A fitted model's guesses for materials that may not exist (not calculations)

We ran ML-r²SCAN on tetragonal Zr2PdGa8 [I4/mmm, No. 139] and found that its minimum plasma frequency is 3.47 eV.
We ran ML-r²SCAN on orthorhombic Ta4RhIr3 [Pmmm, No. 47] and found that its minimum plasma frequency is 6.52 eV.
When triclinic Na5Ga4 [P-1, No. 2] is calculated with ML-r²SCAN, the minimum plasma frequency is 1.83 eV.
We ran ML-r²SCAN on orthorhombic Sc6PdSn2 [Pccm, No. 49] and found that its minimum plasma frequency is 1.24 eV.
When tetragonal Ca3ZnGa3Pd13Pt7 [I-42m, No. 121] is calculated with ML-r²SCAN, the minimum plasma frequency is 2.63 eV.
We ran ML-r²SCAN on rhombohedral ScSi2Sb2 [R32, No. 155] and found that its minimum plasma frequency is 2.27 eV.
We ran ML-r²SCAN on tetragonal Si2ScZn [I4/mmm, No. 139] and found that its minimum plasma frequency is 4.23 eV.
When orthorhombic Cu6In5 [Cmmm, No. 65] is calculated with ML-r²SCAN, the minimum plasma frequency is 6.28 eV.
We ran ML-r²SCAN on orthorhombic Mg4TiCu5Pd9 [Cmmm, No. 65] and found that its minimum plasma frequency is 3.44 eV.
We ran ML-r²SCAN on monoclinic La4ZnPt [P2_1/m, No. 11] and found that its minimum plasma frequency is 2.20 eV.
We ran ML-r²SCAN on tetragonal Y5Rh2As [I4/mcm, No. 140] and found that its minimum plasma frequency is 2.04 eV.
When tetragonal LuCr2Zn4 [I4/mmm, No. 139] is calculated with ML-r²SCAN, the minimum plasma frequency is 1.98 eV.